ML estimates for materials that may not exist (not first-principles results):

| crystal | space group | system | theory | remark | result |
|---|---|---|---|---|---|
| (001)-oriented CaTi2SnO6 surface | P21/m | - | ML-r²SCAN | - | surface energy 0.7 J/m2 |
| MgCu2 (100)/rhombohedral CuAlO2 (01-12) interface | - | - | ML-r2SCAN+rVV10 | this method failed a lab check | work of separation 1.3 J/m² |
| (100)-oriented CaLaBiO4 surface | Pnma | from the bulk band edges | ML-r²SCAN | - | ionization energy 4.9 eV |
| AlSb/MgTe0.75Se0.25 interface, (001) orientation, at the in-plane lattice constant of GaAs0.125Sb0.875 | - | - | ML-HSE06 + spin-orbit coupling | this method failed a lab check | electron barrier from the first layer into the second 0.1 eV |
| (0001)-oriented Ga2Ni3O8 surface | P3 | - | ML-r²SCAN | - | adsorption energy of H2O by r2SCAN -1.1 eV |
| CaHfO3/Sr0.5Pb0.5Zr0.75Sn0.25O3 interface, (001) orientation, at the in-plane lattice constant of BaZrO3 | - | - | an ML model of a dielectric-dependent hybrid + spin-orbit coupling | this method failed a lab check | hole barrier from the first layer into the second -0.9 eV |
| GaP0.0625As0.9375/AlP0.875As0.125 interface, (001) orientation, at the in-plane lattice constant of Al0.75Ga0.25P | - | - | ML-HSE06 + spin-orbit coupling | this method failed a lab check | hole barrier from the first layer into the second 1.2 eV |
| Ca2Al3Ga2Ni14Sn | P-1 | - | ML-r²SCAN | - | plasma frequency 2.9 eV |
| Ti3Cu/amorphous SiO2 gate stack | - | - | ML-r²SCAN | a learned potential made the glass; this method failed a lab check | effective work function 3.8 eV |
| Y-Ta-O-N glass (cation ratio Y:Ta = 78:22, N/(N+O) = 0.22) | - | - | an ML model of a learned potential | - | density 5.7 g/cm³ |
| BaIn4CuAg3 | Pm | - | ML-r²SCAN | - | phonon-limited resistivity at 300 K 21 μΩ cm |
| rubidium triiodide | Pnma | H in an interstitial position | ML-r2SCAN+rVV10 with HSE06 band edges | further charges may be stable | transition level above valence band (+1/0) 1.1 eV |
| ZnTi6N4 | Cmcm | (010) surface | ML-r²SCAN | - | work function 3.8 eV |
| Ga2Al10O17 | R3m | - | ML-DD-r2SCANH with spin-orbit coupling | - | estimated band gap 5.9 eV |
| CsNa2TlI4 | P2/m | - | ML-HSE | - | estimated band gap 3.9 eV |
| Al0.5Ga0.5As0.5625Sb0.4375/ZnS0.6875Se0.0625Te0.25 interface, (001) orientation, at the in-plane lattice constant of GaAs | - | - | ML-HSE06 + spin-orbit coupling | this method failed a lab check | electron barrier from the first layer into the second -0.2 eV |